Estimated by a model fitted to DFT

formula, symmetry, case, method, remark, result
theta-alumina, "C2/m, monoclinic", substitutional silicon on the aluminum site complexed with vanadium at an interstitial site, ML-DFT-HSE06, shallow levels aren't counted, ε(+2/+1) − E_v 4.39 eV
monoclinic HfO2, -, Te in place of one O atom paired with a Cr interstitial, ML-predicted HSE06, shallow levels aren't counted, E(-1/-2) − E_VBM 5.39 eV
C, "Fd-3m, cubic", defect pair of an interstitial O atom and an interstitial vanadium atom, estimated hybrid DFT (HSE06), shallow levels aren't counted, transition level above valence band (+2/+1) 1.47 eV
monoclinic ZrO2, P21/c, Mg substituting for Zr adjacent to the Zn_Zr substitutional defect, surrogate HSE06, shallow levels aren't counted, position of the 0/-1 level above the VBM 1.15 eV
α-quartz SiO2, -, Na_Si-Cu_i pair, ML-HSE06, shallow levels aren't counted, ε(-1/-2) referenced to the valence band edge 4.12 eV
α-GaN, -, Fe_Ga-Hf_Ga pair, ML-estimated HSE06, shallow levels aren't counted, ε(+1/0) − E_V 2.14 eV
bixbyite In2O3, -, complex of Ca on the In site and a Ni_i interstitial, ML-estimated HSE06, shallow levels aren't counted, transition level above valence band (+1/0) 2.56 eV
cubic GaAs, -, nearest-neighbor pair of Na on the Ga site and Be in place of one Ga atom, surrogate HSE06, shallow levels aren't counted, thermodynamic charge transition level (-1/-2) from the valence band 0.4 eV
4H-SiC, P63mc, "Sb on Si's site next to vanadium (V, which isn't a vacancy) on Si's site", ML-predicted HSE06, shallow levels aren't counted, transition level above valence band (+2/+1) 0.63 eV
2H-AlN, -, Nb_Al-Ni_i pair, estimated HSE06, shallow levels aren't counted, position of the +3/+2 level above the VBM 1.07 eV